{"compound": "amorphous Nb2O5-ZrO2 (molar ratio 49.3:50.7)", "method": "ML-r2SCAN with HSE06's shift", "remark": "a learned potential made the glass; this method failed a lab check", "predicted Tauc band gap [eV]": 4.2}
{"compound": "amorphous Lu2O3-Al2O3-BaO (molar ratio 67:21.7:11.3)", "method": "ML-r2SCAN with HSE06's shift", "remark": "a learned potential made the glass; this method failed a lab check", "predicted Tauc band gap [eV]": 5.1}
{"compound": "amorphous TiO2-HfO2-ZrO2 (39 mol% HfO2 and 20 mol% ZrO2, balance TiO2)", "method": "ML-r2SCAN with HSE06's shift", "remark": "a learned potential made the glass; this method failed a lab check", "predicted Tauc band gap [eV]": 4.3}
{"compound": "amorphous Al2O3-SiO2-HfO2 (molar ratio 43.9:41.7:14.4)", "method": "ML-r2SCAN with HSE06's shift", "remark": "a learned potential made the glass; this method failed a lab check", "predicted Tauc band gap [eV]": 6.1}